Estimated by a model fitted to DFT

[ML-predicted r²SCAN+rVV10] Nb₂Se₃(101̄) (P2₁/m) on top of Lu(101̄1) (P6₃/mmc): ideal work of separation = 2.23 J m⁻²
[ML-predicted r²SCAN+rVV10] Cmcm CaTi2O4(001) on Immm Li2PdO2(001) (remark: this method failed a lab check: work of separation): ideal work of separation = 1.97 J m⁻²
[ML-predicted r²SCAN+rVV10] ScGe(001) (Cmcm) on top of PrN(100) (Fm3̄m) (remark: this method failed a lab check: work of separation): ideal work of separation = 1.21 J m⁻²
[ML-predicted r²SCAN+rVV10] BaZnOS(010) (Cmcm) on top of SnF₄(001) (I4/mmm): ideal work of separation = 0.48 J m⁻²
[ML-predicted r²SCAN+rVV10] Pmmn RuB2(001) on Cmcm YGe(001): ideal work of separation = 2.87 J m⁻²
[ML-predicted r²SCAN+rVV10] AlGaN₂(010) (Pmc2₁) [wurtzite (10-10)] on top of Cs₂PtC₂(112̄0) (P3̄m1): ideal work of separation = 0.82 J m⁻²
[ML-predicted r²SCAN+rVV10] TaN(101̄1) (P6̄2m) on top of HfO₂(100) (P4₂/nmc) (remark: this method failed a lab check: work of separation): ideal work of separation = 2.16 J m⁻²
[ML-predicted r²SCAN+rVV10] TiAl₃(112) (I4/mmm) on top of Sn(100) (I4₁/amd): ideal work of separation = 1.72 J m⁻²